Rough figures, taken from calculations and perturbed at random.

The approximate HSE06 functional places the E_b ((C_{Ge}-N_{Ge})^0 from C_{Ge}^0 + N_{Ge}^0, > 0 is attractive) for a N–C defect pair (NGe–CGe) in germanium at about 0.3 eV.
Question: For the SrHfxTi1−xO3 (x = 0.75)/KTaxNb1−xO3 (x = 0.25) heterojunction on KTa0.5Nb0.5O3(001) (remark: this method failed a lab check: barrier for electrons), what is the CBM of KTa0.25Nb0.75O3 relative to SrHf0.75Ti0.25O3 in approximate dielectric-dependent hybrid with spin–orbit coupling? Answer: -1.61 eV.
[approximate r2SCAN+rVV10 with HSE06 band edges] The VBM of SnF4 relative to K2MgH4 for I4/mmm SnF4(001) on I4/mmm K2MgH4(001) is about -5.4 eV.
In this work, the segregation energy from bulk Ge for Al in place of Ge or Si at the interface of Si0.5Ge0.5 on Ge(001) (1.55×10¹⁴ per cm²) (remark: the alloy is an ordered stand-in) at the approximate r2SCAN level is about 0.04 eV.
Based on approximate dielectric-dependent hybrid with spin–orbit coupling, the VBM of Sr0.5Pb0.5TiO3 relative to KNbO3 for the SrxPb1−xTiO3 (x = 0.5)/KNbO3 heterojunction on KNbO3(001) is estimated at about 0.80 eV.
Approximate HSE06 | a Sc–Ga defect pair (ScHf–GaHf) in monoclinic ordered Hf0.5Zr0.5O2 (Pc, ordered arrangement of the alloy atoms) | metastable double acceptor level (−/2−) below E_c | 4.64 eV
With approximate r2SCAN, the migration barrier within the (0 0 1) plane for Ti_{i} migration in aluminum nitride (2+ charge state, unpaired electrons: 2) (remark: r2SCAN's barrier changed by +0.32 eV from the smaller supercell to the larger, so it may not be converged in the cell's size; The lowest form's or the saddle's largest moves, in the smaller cell and then in HSE06, add up to over 0.8 Å, so HSE06's value is less sure) is about 2.5 eV.
If approximate r2SCAN+rVV10 with HSE06 band edges is used for the ZnPdF6(01-12) [R-3]/FeAs2(010) [Pnnm] interface, the resulting VBM of ZnPdF6 relative to FeAs2 is -2.6 eV.
The approximate r2SCAN number for the maximum saddle-point energy of jumps in which the solute moves of Zr-vacancy-assisted migration of Zr-site Sr in monoclinic zirconia (P21/c, 6- charge state) (remark: The guest and the vacancy have formal charges of one sign, so they may repel, and be kept together only by the definition) is 1.98 eV.
